These calculated values have been blurred a little, so none is exact.

With approximate HSE, the binding energy Eb (positive = bound) for Fermi level at the host's own trapped hole's level for a pair made of a substitutional Zr impurity at the Hf site and a Cu interstitial defect in monoclinic HfO₂ is about 0.24 eV.
We consider Pd interstitial migration in α-quartz GeO₂ (neutral charge state), for which the approximate r²SCAN activation barrier for 3D migration (upper bound) is 1.0 eV.
When diffusion of Ti-site Ga via Ti vacancies in hcp Ti is treated with approximate r²SCAN, the vacancy formation energy is 2.15 eV.
For the conduction-band offset (Sb₂TeSe₂ minus GeTe) of R3m Sb2TeSe2(0001) on Fm-3m GeTe(111), approximate r2SCAN+rVV10 with HSE06 band edges yields about -0.2 eV.
Our approximate HSE06 (Ansatz, on a learned potential's structure, mesh ang: 24) estimate of the average segregation energy per defect for a Σ5(210) grain boundary in Cu with C at interstitial site 3 (2-fold supercell) is about -1.06 eV.
When the junction between Ba₀.₅Sr₀.₅Hf₀.₅Ge₀.₅O₃ and La₀.₅Bi₀.₅Al₀.₂₅Sc₀.₇₅O₃ grown on KNbO₃(001) is treated with approximate dielectric-dependent hybrid+SOC, the valence-band offset (Ba₀.₅Sr₀.₅Hf₀.₅Ge₀.₅O₃ minus La₀.₅Bi₀.₅Al₀.₂₅Sc₀.₇₅O₃) is about -1.28 eV.
